Surrogate-model predictions

surrogate HSE run on zinc-blende gallium(III) arsenide, Cl-Cu pair (Cl_{i}–Cu_{Ga}) finished: binding energy (positive if they attract) (Cu_Ga(0) + Cl_i(+1) → Cu_Ga–Cl_i(+1)) = 0.72 eV
ML-HSE run on β-silicon nitride (space group P6_3/m), P-Ga pair (PSi–GaSi) finished: binding energy (positive if they attract) (between neutral defects) = 4.95 eV
ML-predicted HSE run on CuAu-I ordered In0.5Ga0.5As, Sr-S pair (SrGa–SAs), ordered mixed crystal finished: binding energy (positive if they attract) (S_As(+1) + Sr_Ga(-1) → S_As–Sr_Ga(0)) = 0.78 eV
surrogate HSE run on zinc-blende ZnTe, Sn-As pair (SnZn–AsTe) finished: binding energy (positive if they attract) (Fermi level at the conduction band's bottom) = 0.34 eV
ML-HSE run on 2H-molybdenum disulphide, Si-Nb pair (SiMo–NbMo) finished: binding energy (positive if they attract) (Nb_Mo(-1) + Si_Mo(-2) → Nb_Mo–Si_Mo(-3)) = -0.86 eV
surrogate HSE run on c-boron nitride, Fe-Cl pair (Fe_{i}–Cl_{N}) finished: binding energy (positive if they attract) (Cl_N(0) + Fe_i(0) → Cl_N–Fe_i(0)) = 1.71 eV
estimated HSE run on diamond-cubic germanium, F-Te pair (F_{i}–Te_{Ge}) finished: binding energy (positive if they attract) (between neutral defects) = 1.54 eV
surrogate HSE run on monoclinic HfO2 (space group P21/c), P on Hf's site next to Sr on Hf's site finished: binding energy (positive if they attract) (P_Hf(+1) + Sr_Hf(0) → P_Hf–Sr_Hf(+1)) = 1.4 eV
estimated HSE run on silicon-I, Sb-O pair (SbSi–OSi) finished: binding energy (positive if they attract) (between neutral defects) = 1.58 eV
ML-estimated HSE run on low quartz (silicon dioxide), Zn-Ca pair (ZnSi–CaSi) finished: binding energy (positive if they attract) (Ca_Si(-2) + Zn_Si(-2) → Ca_Si–Zn_Si(-4)) = -2.41 eV
ML-predicted HSE run on wurtzite zinc(II) oxide, Mn-F pair (Mn_{i}–F_{i}) finished: binding energy (positive if they attract) (F_i(0) + Mn_i(+2) → F_i–Mn_i(+2)) = 1.67 eV
surrogate HSE run on 4H-SiC (space group P63mc), Sn on Si's site next to interstitial Ni finished: binding energy (positive if they attract) (Sn_Si(0) + Ni_i(+1) → Sn_Si–Ni_i(+1)) = 0.09 eV
estimated HSE run on 2H-tungsten diselenide, Fe-As pair (Fe_{i}–As_{Se}) finished: binding energy (positive if they attract) (Fermi level at mid-gap) = 0.84 eV
surrogate HSE run on cubic Sc2O3 (space group Ia-3), Mo on Sc's site next to Y on Sc's site finished: binding energy (positive if they attract) (Mo_Sc(+1) + Y_Sc(0) → Mo_Sc–Y_Sc(+1)) = 0.13 eV
ML-estimated HSE run on wurtzite gallium(III) nitride (space group P6_3mc), F-Si pair (F_{i}–Si_{N}) finished: binding energy (positive if they attract) (Fermi level at mid-gap) = 1.14 eV
surrogate HSE run on ordered Hf0.5Zr0.5O2 (space group Pc), Na-La pair (Na_{i}–La_{Zr}), ordered mixed crystal finished: binding energy (positive if they attract) (La_Zr(-1) + Na_i(+1) → La_Zr–Na_i(0)) = 0.27 eV